| compound | space group | functional | result |
|---|---|---|---|
| Gd2O7PbZr | R3, No. 146 | ML-HSE06, on the structure from r2SCAN | optical permittivity ε_opt 4.45 |
| Al2O4Zn | P2_1, No. 4 | ML-r²SCAN | electronic contribution to the dielectric constant from r2SCAN 2.93 |
| LiN4ReSr2 | P2_1/m, No. 11 | ML-r²SCAN | optical permittivity ε_opt 4.87 |
| B2O7Si2 | C2/m, No. 12 | ML-PBE0 | optical permittivity ε_opt 2.70 |